| crystal | symmetry | case | functional | result |
|---|---|---|---|---|
| Sc3LuTm3GdO12 | R-3 | 300 K | ML-r2SCAN meta-GGA | phonon thermal diffusivity 2.0 mm²/s |
| ZrHoAs | I4/mmm | - | ML-r2SCAN+rVV10 | interband contribution to ε2 at 2 eV 13 |
| C12H14IN6O2S | P-1 | - | ML-r2SCAN+rVV10 and r2SCAN | absolute infrared intensity of the most intense band 2612 km/mol |
| ZnPt2NiHf4 | R-3m | - | ML-r2SCAN meta-GGA | width of the hyperbolic region 0.00 eV |